According to ML-r2SCAN+rVV10 with HSE06 band edges, a substitutional F impurity at the Te site in tetragonal cadmium gallium telluride (I-4) (in the growth regime where the defect forms most readily) (remark: further charges may be stable) has a formation energy with Fermi level in mid gap of 1.67 eV.
At the ML-r2SCAN with HSE06 band edges level, a substitutional Tb impurity at the Na site in natrotantite (Na2Ta4O11) (in the growth regime where the defect forms most readily) (remark: further charges may be stable) shows a formation energy with Fermi level in mid gap of -2.45 eV.
At the ML-r2SCAN with HSE06 band edges level, Zr on La's site in La3YO6 (Ia-3) (in the growth that favours it most) (remark: further charges may be stable) shows a formation energy with Fermi level in mid gap of -1.19 eV.
According to ML-r2SCAN with HSE06 band edges, a substitutional Sn impurity at the Bi site in monoclinic bismuth antimonate (C2/c) (in the growth regime where the defect forms most readily) (remark: further charges may be stable) has a formation energy with Fermi level in mid gap of 1.72 eV.
At the ML-r2SCAN+rVV10 with HSE06 band edges level, a substitutional Sn impurity at the Te site in monoclinic Cu2HgSiTe3Se (Cm) (in the growth regime where the defect forms most readily) (remark: further charges may be stable) shows a formation energy with Fermi level in mid gap of 1.53 eV.
At the ML-r2SCAN with HSE06 band edges level, Sc on the B site in triclinic YScB2O6 (P-1) (in the growth regime where the defect forms most readily) (remark: further charges may be stable) shows a formation energy with Fermi level in mid gap of 1.66 eV.
At the ML-r2SCAN+rVV10 with HSE06 band edges level, Cu on Ge's site in MgGeTe2 (R-3m) (in the growth that favours it most) (remark: further charges may be stable) shows a formation energy with Fermi level in mid gap of -0.02 eV.
At the ML-r2SCAN+rVV10 with HSE06 band edges level, a substitutional F impurity at the Te site in tetragonal CaAl2Te4 (P4/nbm) (in the growth regime where the defect forms most readily) (remark: further charges may be stable) shows a formation energy with Fermi level in mid gap of 1.51 eV.
According to ML-r2SCAN with HSE06 band edges, C on O's site in Hf7TiO16 (P1) (in the growth that favours it most) (remark: further charges may be stable) has a formation energy with Fermi level in mid gap of 3.20 eV.
According to ML-r2SCAN+rVV10 with HSE06 band edges, a substitutional O impurity at the Se site in triclinic Nb2Se9 (P-1) (in the growth regime where the defect forms most readily) (remark: further charges may be stable) has a formation energy with Fermi level in mid gap of 1.95 eV.
According to ML-r2SCAN with HSE06 band edges, a substitutional Zn impurity at the Sb site in monoclinic Sb2P3N7 (C2/c) (in the growth regime where the defect forms most readily) (remark: further charges may be stable) has a formation energy with Fermi level in mid gap of 1.39 eV.
At the ML-r2SCAN with HSE06 band edges level, a substitutional Sb impurity at the Sn site in monoclinic Cu6Zn3Sn3Se4S8 (Cm) (in the growth regime where the defect forms most readily) (remark: further charges may be stable) shows a formation energy with Fermi level in mid gap of 0.88 eV.
According to an ML model of the study of a defect (r2SCAN+rVV10, against HSE06's band edges), a substitutional Pb impurity at the Sn site in monoclinic tritin tetroxide (P21/c) (remark: further charges may be stable) has a defect's formation energy in mid-gap, under the growth that favours it of 0.31 eV.
At the ML-r2SCAN with HSE06 band edges level, Te on the Be site in monoclinic Be3TeS2 (Cc) (in the growth regime where the defect forms most readily) (remark: further charges may be stable) shows a formation energy with Fermi level in mid gap of 3.74 eV.
At the ML-r2SCAN with HSE06 band edges level, Mg vacancy in MgZn2S3 (Cc) (in the growth that favours it most) (remark: further charges may be stable) shows a formation energy with Fermi level in mid gap of 1.50 eV.
According to ML-r2SCAN with HSE06 band edges, a substitutional As impurity at the S site in beta-lanthanum disulfide (in the growth regime where the defect forms most readily) (remark: further charges may be stable) has a formation energy with Fermi level in mid gap of 1.00 eV.
According to ML-r2SCAN with HSE06 band edges, an Ir interstitial in monoclinic iridium diarsenide (P21/c) (in the growth regime where the defect forms most readily) (remark: further charges may be stable) has a formation energy with Fermi level in mid gap of 3.98 eV.
At the ML-r2SCAN with HSE06 band edges level, an Ag interstitial in orthorhombic silver thioarsenate (Pmn21) (in the growth regime where the defect forms most readily) (remark: further charges may be stable) shows a formation energy with Fermi level in mid gap of 0.61 eV.
According to ML-r2SCAN with HSE06 band edges, a substitutional Li impurity at the Zn site in rhombohedral MgZnSeS (R3m) (in the growth regime where the defect forms most readily) (remark: further charges may be stable) has a formation energy with Fermi level in mid gap of -0.01 eV.
At the ML-r2SCAN with HSE06 band edges level, a substitutional C impurity at the N site in triclinic Sr5Mo2N7 (P-1) (in the growth regime where the defect forms most readily) (remark: further charges may be stable) shows a formation energy with Fermi level in mid gap of 0.84 eV.
At the ML-r2SCAN with HSE06 band edges level, a substitutional Ru impurity at the B site in orthorhombic tin tetraborate (Pmn21) (in the growth regime where the defect forms most readily) (remark: further charges may be stable) shows a formation energy with Fermi level in mid gap of 3.21 eV.
At the ML-r2SCAN with HSE06 band edges level, a substitutional Mg impurity at the K site in orthorhombic KCa23Zr3TaO32 (Amm2) (in the growth regime where the defect forms most readily) (remark: further charges may be stable) shows a formation energy with Fermi level in mid gap of -0.11 eV.
At the ML-r2SCAN+rVV10 with HSE06 band edges level, a substitutional Fe impurity at the Ga site in orthorhombic Sr2GaAlSe5 (Cmc21) (in the growth regime where the defect forms most readily) (remark: further charges may be stable) shows a formation energy with Fermi level in mid gap of 0.30 eV.
At the ML-r2SCAN with HSE06 band edges level, a substitutional Mg impurity at the In site in orthorhombic praseodymium indate (Pnma) (in the growth regime where the defect forms most readily) (remark: further charges may be stable) shows a formation energy with Fermi level in mid gap of -0.01 eV.